These calculated values have been blurred a little, so none is exact.

Estimated valence band offset (AlAs relative to GaAs) for the interface of AlAs on GaAs(001) (approximate r²SCAN): about -0.4 eV.
With approximate HSE06, the E_bind for neutral pair from neutral constituents (> 0 is attractive) for a vacancy–calcium defect pair (V(Al)–Ca(La)) in rhombohedral LaAlO₃ (remark: the host may rearrange around Ca_La–v_Al(0)) is 2.0 eV.
For the E_bind for neutral pair from neutral constituents (> 0 is attractive) of a hydrogen–arsenic defect pair (Hᵢ–As(B)) in zinc-blende BAs, approximate HSE06 yields 1.2 eV.
In this work, the E_bind for neutral pair from neutral constituents (> 0 is attractive) for a hafnium–hafnium defect pair (Hf(Si)–Hf(Si)) in β-Si₃N₄ at the approximate HSE06 level is about -0.04 eV.
In the case of Te substituting for N at the AlN/GaN(0001) heterointerface (2.85×10¹⁴ per cm²), the ΔE for solute transfer (bulk GaN → bulk AlN) from approximate HSE06 is about 1.2 eV.
Estimated segregation energy relative to the bulk for As substituting for Si in plane 5 (site 1, 4 Si neighbors) at the a-Ti₀.₅₀Si₀.₅₀/Si interface, wide sample 1 (approximate r2SCAN (VASP, unrelaxed)): -0.17 eV.
With exchange and correlation described by approximate r2SCAN (VASP, relaxed, force limit: 0.01, spin orbit: False), the electron Schottky barrier shift ΔφBn for the Si/amorphous Ti₀.₅₀Si₀.₅₀ interface (sample 15) with Sn in place of Si at site 4 of layer 2 (neighboring atoms: 1 Ti and 4 Si) is about 0.00 eV.
Evaluating the metastable ε(+/0) − Ev for N on O's site next to Zn on Ga's site in InGaZnO4 (P2/m, an ordered alloy) with approximate r²SCAN gives -0.01 eV.
